Estimates, from a fitted model

Columns: ML-estimated band gap [electronvolts]; ML-estimated ε_0; ML-estimated volume per atom [Å³]; ML-estimated Debye temperature θ_D [K]; ML-estimated thermal conductivity λ [W/m·K]
Co0.2Cu0.8In2Se4 1.1, 12, 26.0, 200, 1.99
O5.76S0.24F7N5 3.7, 4.0, 13.68, 190, 1.30
K0.8Rb0.2AsP2S6 2.8, 10, 24.6, 210, 1.05
CuMgLiGeS4 2.7, 7.9, 20.0, 350, 2.23
NaTbO0.05Te1.95 2.1, 14, 31.3, 190, 1.46
Ag7GeSe5I 1.0, 14, 23.7, 150, 0.224
AgH3Se1.6C0.4O6 4.0, 7.2, 11.87, 230, 0.75
Ge2OF7 7.2, 4.3, 14.89, 250, 2.42